Machine-learning estimates, not calculations

[ML-predicted r2SCAN+rVV10] LaMg3(111) (Fm-3m)/RbO(011) (Immm) interface (remark: this method failed a lab check: work of separation): work of separation = 1.06 J/m²
[ML-predicted r2SCAN+rVV10] P63/mmc AlTi4N3(0001) on Fm-3m PaAs(100): work of separation = 3.21 J/m²
[ML-predicted r2SCAN+rVV10] Fm-3m CoSi2(111) on Fd-3m LaRu2(100): work of separation = 3.75 J/m²
[ML-predicted r2SCAN+rVV10] Ca3SiO(100) (Pnma)/Ca3GeO(121) (Imma) interface: work of separation = 1.99 J/m²
[ML-predicted r2SCAN+rVV10] NiCl2(0001) (R-3m)/HfO2(001) (P42/nmc) interface: work of separation = 0.26 J/m²
[ML-predicted r2SCAN+rVV10] Ti2N(210) (P42/mnm)/TaRu(110) (P4/mmm) interface: work of separation = 4.31 J/m²
[ML-predicted r2SCAN+rVV10] P42/mnm TaO2(101) on Pbca ZnAs(001) (remark: this method failed a lab check: work of separation): work of separation = 1.17 J/m²
[ML-predicted r2SCAN+rVV10] MoC(10-10) (P-6m2)/V3Sn(111) (Pm-3n) interface: work of separation = 4.81 J/m²
[ML-predicted r2SCAN+rVV10] NbTe4(100) (P4/mcc)/SnO2(110) (P42/mnm) interface (remark: this method failed a lab check: work of separation): work of separation = 0.64 J/m²
[ML-predicted r2SCAN+rVV10] Nb3Al2C(100) (P4132)/Os(0001) (P63/mmc) interface: work of separation = 4.64 J/m²
[ML-predicted r2SCAN+rVV10] Ni2Si(101) (Pnma)/SnSb2Te4(0001) (R-3m) interface (remark: this method failed a lab check: work of separation): work of separation = 1.28 J/m²
[ML-predicted r2SCAN+rVV10] LaGa2(10-12) (P6/mmm)/RuAl(110) (Pm-3m) interface: work of separation = 3 J/m²